These calculated values have been blurred a little, so none is exact.

The approximate HSE06 (Ansatz, on a learned potential's structure, mesh ang: 24) functional places the segregation energy per defect for a Σ3(112) grain boundary in W with Si for its roomy atom at -0.7 eV.
Entry for Te substituting for Ge at the interface between GaAs and the Ge(001) substrate (1.55×10¹⁴ cm⁻²): approximate r2SCAN E_seg (from bulk Ge) = -0.19 eV.
Using approximate HSE06, we find that the change in band offsets (germanium relative to silicon) for O_i at the Ge/Si(001) heterointerface (1.69×10¹⁴ cm⁻²) (remark: a nearly equal site gives another shift) is 0.05 eV.
Approximate HSE06 predicts the pair binding energy (neutral pair from neutral constituents, energy released on pairing) for a complex of a Ti-for-Hf substitution and a La-for-Hf substitution (TiHf–LaHf) in monoclinic Hf1 O4 Zr1 (Pc, chemically ordered alloy) to be about 0.34 eV.
The short answer is that the approximate r2SCAN+rVV10 with HSE06 band edges VBM of AlSb relative to BaPdS2 for F-43m AlSb(110) on Cmcm BaPdS2(110) is about 1.25 eV.
System: ZnO/Cd0.25Zn0.75O on Cd0.125Zn0.875O(10−10) (remark: this method failed a lab check: barrier for holes); functional: approximate HSE06 + SOC; VBM of ZnO relative to Cd0.25Zn0.75O: about -0.09 eV.
We report the approximate r2SCAN monovacancy formation energy for the Re–vacancy pair moving on the Cu sublattice in Cu (remark: The lowest form has the vacancy as far from the guest as the definition allows, so they may repel, and be kept together only by the definition) as about 1.46 eV.
At the approximate HSE06 level, the (0/1−) thermodynamic transition level below the conduction band edge for a complex of a N-for-S substitution and a Cl-for-S substitution (NS–ClS) in 2H-WS2 (remark: at or just beyond a band edge in HSE06) is about 0.13 eV.
For the Fm-3m PtSn2 (110)/Pnma GdGaO3 (001) contact (remark: this method failed a lab check: a barrier's change between two metals on one substrate; 4f levels left out), we find the approximate r2SCAN+rVV10 with HSE06 band edges Schottky barrier Φ_n to be 1.86 eV.
Using approximate r2SCAN, we find that the interface segregation energy with respect to a bulk-like site in Si0.75Ge0.25 for interfacial H_i in Si0.75Ge0.25/Si(110) (0.6×10¹⁴ cm⁻²) (remark: the alloy is an ordered stand-in) is about 0.05 eV.
